Estimates, from a fitted model

Answer: the room-temperature ML-estimated bandgap of AlV4Se8 (F-43m) is 0.14 electron volts.

Answer: the room-temperature ML-estimated bandgap of Ba₃SmFeS₉Se₃ is 2.26 electron volts.

Answer: the room-temperature ML-estimated bandgap of CsGa(GeSe3)2 is 2.25 electron volts.

Answer: the room-temperature ML-estimated bandgap of Sn₀.₁₉Ge₀.₈₁Se is 1.12 electron volts.

Answer: the room-temperature ML-estimated bandgap of RbLuMnTe₃ is 1.56 electron volts.

Answer: the room-temperature ML-estimated bandgap of CaCr(AsO₄)₂ is 1.55 electron volts.

Answer: the room-temperature ML-estimated bandgap of BiSCl0.91I0.09 is 2.02 electron volts.

Answer: the room-temperature ML-estimated bandgap of Ag₃SCl (No. 221) is 1.07 electron volts.

Answer: the room-temperature ML-estimated bandgap of NaSmSe₂ is 2.96 electron volts.

Answer: the room-temperature ML-estimated bandgap of Lu₂CN₂O₂ is 5.14 electron volts.

Answer: the room-temperature ML-estimated bandgap of Na1.9Li0.1O is 3.21 electron volts.

Answer: the room-temperature ML-estimated bandgap of BiSeBr₀.₈₅I₀.₁₅ is 1.57 electron volts.

Answer: the room-temperature ML-estimated bandgap of CsBeTaO₄ is 3.94 electron volts.